Formula	Symmetry	Case	Method	Remark	Result
Ba15Ga2Sn4Rh3	Pmm2	-	ML-r2SCAN+rVV10	-	heat of formation -0.47 eV per atom
interface of SiGe (Ge content 34.375%) with SiGe (Ge content 6.25%) grown on Ge(110)	-	-	ML-HSE06 + spin-orbit coupling	this method failed a lab check	conduction band offset Ec(Si0.9375Ge0.0625) − Ec(Si0.65625Ge0.34375) -0.18 eV
Sr11Ba3As5P3H4	P-1	-	ML-r2SCAN+rVV10	-	hole eff. mass 1.53 m_e
Rb2KGe9Au6	P6/mmm	(11-21) surface	ML-r²SCAN	-	surface formation energy 0.51 J/m2
Cmce KO(110) on P42/nmc HgI2(001)	-	-	ML-r2SCAN+rVV10	this method failed a lab check	interfacial work of separation 0.37 J/m2
stack of two CuSe2Cl monolayers	-	-	ML-r2SCAN+rVV10	this method failed a lab check	work of adhesion 0.284 J/m2
non-crystalline Al–Y–O–N (38.5 at.% Al, 3.3 at.% Y, 48.8 at.% O and 9.3 at.% N)	-	-	ML-r2SCAN+rVV10	a learned potential made the glass	density 3.34 g/cm³
Ir (100)–ML h-BN interface	-	-	ML-r2SCAN+rVV10 with HSE06 band edges	this method failed a lab check	Ec − EF at the interface 3.79 eV
KCs4I5	I4/mmm	-	ML-HSE06	-	predicted band-gap energy 4.80 eV
Zn3AgCa4	R-3m	-	ML-r²SCAN	-	bulk elastic modulus 37.8 GPa
Zn3WO6	I-42m	Zn vacancy	ML-HSE06	further charges may be stable	charge-state transition level (0/1+) referenced to the VBM 0.94 eV
film of Mo8P5 on Si (110)	-	-	ML-r2SCAN with HSE06 band edges	this method failed a lab check	Ec − EF at the interface 0.52 eV